{"formula": "Si₀.₇₈P₀.₁₇K₀.₀₅O₂.₀₁ glass", "xc": "ML-r²SCAN", "remark": "a learned potential made the glass", "static relative permittivity": 4.23}
{"formula": "(0001) Ca₂BeSi₃ surface", "sg": "P6/mmm", "xc": "ML-RPBE", "E_ads(S) from RPBE [eV]": -2.36}
{"formula": "In₀.₄₃₇₅Al₀.₃₁₂₅Ga₀.₂₅P/Cd₀.₀₆₂₅Zn₀.₉₃₇₅Te heterostructure (substrate: In₀.₂₅Al₀.₇₅P(001))", "xc": "ML-HSE06 + SOC", "remark": "this method failed a lab check", "barrier height for electrons going from the first layer to the second layer [eV]": 0.20}
{"formula": "In₄AsRh₃Cl₂₄", "sg": "C2", "xc": "ML-r²SCAN+rVV10", "bulk modulus K [GPa]": 16.8}
{"formula": "α-Ti₃SiC₂(0001)/monoclinic vanadium pentoxide (001) stack", "xc": "ML-r²SCAN+rVV10 with HSE06 band edges", "remark": "this method failed a lab check", "Schottky barrier Φn [eV]": 0.26}
{"formula": "amorphous S94Al6 oxynitride with 6% N", "xc": "an ML model of a learned potential", "mass per unit volume [g/cm³]": 2.89}
{"formula": "interface between cadmium(0001) and rhombohedral trifluoride-type aluminum fluoride (112̄0)", "xc": "ML-r²SCAN+rVV10", "remark": "this method failed a lab check", "separation work [J m⁻²]": 0.22}
{"formula": "Ba₂CaTeO₆", "sg": "R3̄", "case": "neutral v_{O} center, O-rich", "xc": "ML-HSE06", "defect formation energy [eV]": 3.92}
{"formula": "CaLa₂₁In₇C₉", "sg": "Pmmn", "xc": "ML-r²SCAN", "bulk modulus K [GPa]": 50.0}
{"formula": "V₅Ge₃", "sg": "I4/mcm", "case": "neutral Va_{V} center, V-rich", "xc": "ML-r²SCAN", "defect formation energy [eV]": 1.72}
{"formula": "Hf3InCN", "sg": "I4/mmm", "xc": "ML-r²SCAN", "bulk modulus K [GPa]": 173}
{"formula": "Y₁₁Ta₅O₂₈", "sg": "Pm", "xc": "ML-r²SCAN", "enthalpy of formation [eV per atom]": -3.61}
{"formula": "rhombohedral alumina(0001)/monoclinic tantalum oxynitride (100) junction", "xc": "ML-r²SCAN+rVV10 with HSE06 band edges", "barrier height for holes going from the film to the substrate [eV]": -0.35}
{"formula": "(112) Mn₆Co₅Rh surface", "sg": "Immm", "xc": "ML-r²SCAN", "surface energy per unit area [J m⁻²]": 2.40}
{"formula": "ZrPtIn", "sg": "P-62c", "case": "(11-20) surface", "xc": "ML-r²SCAN", "surface energy per unit area [J m⁻²]": 1.63}
{"formula": "CaMg12Ni2Au2", "sg": "C2/m", "xc": "ML-r²SCAN+rVV10", "bulk modulus K [GPa]": 55}
{"formula": "caesium zirconate", "sg": "Cmce", "case": "temperature: 300", "xc": "ML-r²SCAN", "isotopically pure average lattice thermal conductivity at 300 K (r2SCAN, BTE) [W/mK]": 0.91}
{"formula": "La3Mg10As3P9", "sg": "Cc", "xc": "ML-r²SCAN, without spin-orbit coupling, over all directions", "electron effective mass m* [m0]": 1.37}
{"formula": "bismuth selenide monolayer on a silver(110) electrode", "xc": "ML-r²SCAN+rVV10 with HSE06 band edges", "remark": "this method failed a lab check", "Schottky barrier Φn [eV]": -0.89}
{"formula": "bilayer CoC2N2S2", "xc": "ML-r²SCAN+rVV10", "remark": "this method failed a lab check", "work of adhesion (Wad) [J m⁻²]": 0.219}
{"formula": "C₁₁H₁₉YO₅", "sg": "P2₁", "xc": "ML-r²SCAN+rVV10", "electron effective mass m* [m0]": 5.9}
{"formula": "(011̄2) ordered In₀.₂₅Ga₁.₇₅Rh₃ surface", "sg": "R3̄c", "xc": "ML-r²SCAN", "surface energy per unit area [J m⁻²]": 1.72}
{"formula": "KCaGaO₃", "sg": "C2/c", "xc": "ML-r²SCAN0", "low-frequency dielectric constant": 9.6}
{"formula": "As₆Ge₁₈Se₉Si₉Te₅₈ glass", "xc": "ML-r²SCAN+D3", "remark": "a learned potential made the glass", "estimated energy gap excluding band tails [eV]": 1.08}
{"formula": "monoclinic Y₂MoO₆(100)/trigonal calcium magnesium nitride (0001) junction", "xc": "ML-r²SCAN+rVV10 with HSE06 band edges", "barrier height for holes going from the film to the substrate [eV]": -2.13}
{"formula": "GaIrSe₃", "sg": "P3̄m1", "case": "Se_{Ir} center", "xc": "ML-HSE06", "remark": "further charges may be stable", "trap level Et − Ev (+1/0) [eV]": 0.46}
{"formula": "ScIn3 on ZnO(000-1)", "xc": "ML-r²SCAN with HSE06 band edges", "remark": "this method failed a lab check", "Schottky barrier Φn [eV]": 0.12}
{"formula": "Mg₅In₉Ge₆B₄", "sg": "P2₁/m", "xc": "ML-r²SCAN, quasi-harmonic to first order", "mean linear thermal expansion coefficient at 300 K from r2SCAN [×10⁻⁶ K⁻¹]": 15.9}
{"formula": "Na₄NpPaO₈", "sg": "I4/mmm", "case": "neutral v_{O} center, O-rich", "xc": "ML-r²SCAN+U", "defect formation energy [eV]": 1.95}
{"formula": "(011) Ba₄P₂Cu₆·6H₂O surface", "sg": "P2₁/c", "xc": "ML-r²SCAN", "surface energy per unit area [J m⁻²]": 0.40}
{"formula": "InAs/In0.75Al0.25As0.5P0.5 on CdS(001)", "xc": "ML-HSE06 + SOC", "remark": "this method failed a lab check", "barrier height for electrons going from the first layer to the second layer [eV]": 0.59}
{"formula": "CuCdPbO4", "sg": "Imma", "case": "(103) surface", "xc": "an ML model of the study of adsorption in HSE06 (starting from r²SCAN+rVV10's structures)", "energy of sulfur adsorption with the Heyd–Scuseria–Ernzerhof (HSE06) functional [eV]": 0.08}